# A fitted model's guesses for materials that may not exist (not first-principles results)

| crystal | symmetry | system | theory | remark | result |
|---|---|---|---|---|---|
| Rb2Na2Li5BP4 | No. 2 | - | ML-r²SCAN+rVV10 | - | estimated band gap 1.79 eV |
| Cs3Tl2Br3Cl6 | R-3c | (01-11) surface, from the bulk band edges | ML-DFT-HSE06 | - | IP 7.64 eV |
| Mg7Nb2O6N3 | No. 89 | - | ML-DFT-r2SCAN | - | ΔEf -2.34 eV atom⁻¹ |
| SbBO4 | No. 141 | - | ML-PBEsol+U | without LO-TO splitting | top zone-centre optical mode 1018 cm^-1 |